* glassy germanium-boron-nitrogen (31 at.% Ge, 50 at.% B and 19 at.% N, mass density 2.459 g cm⁻³): ML-r2SCAN+rVV10 (remark: a learned potential made the glass) tensile modulus 182 GPa
* monolayer PtTe2 on Au(110): ML-r2SCAN+rVV10 with HSE06 band edges (remark: this method failed a lab check) electron injection barrier 0.7 eV
* SrIn2P3 [C2/c]: ML-r2SCAN+rVV10 ΔEf -0.6 eV/atom
* MoFeO3 [Pbam], point defect Bi_Fe: ML-r2SCAN with HSE06 band edges (remark: further charges may be stable) (+1/0) level relative to the valence band maximum 1.2 eV
* interface of Ba0.5Sr0.5Hf0.25Ti0.75O3 with CaSnO3 (substrate: LaScO3(001)): an ML model of a dielectric-dependent hybrid+SOC (remark: this method failed a lab check) valence band discontinuity ΔEv (positive if higher in Ba0.5Sr0.5Hf0.25Ti0.75O3) 0.9 eV
* Fe2In5Sb5 [P-62c], pair of Fe_In and In_Fe antisite defects, charge: 0: ML-r2SCAN antisite pair formation energy (nearby sites) 1.3 eV
* Rh2Si/3C-SiC(100): ML-r2SCAN with HSE06 band edges (remark: this method failed a lab check) electron injection barrier 0.7 eV
* Nb2SiO7 [P-1]: ML-r2SCAN+rVV10 effective hole mass 5 m₀